According to ML-r²SCAN+rVV10 with HSE06 band edges, a cubic CoSi2(110)/orthorhombic AlInN2(010) [wurtzite (10-10)] Schottky contact (remark: this method failed a lab check) has a barrier height ΦBn of 0.50 eV.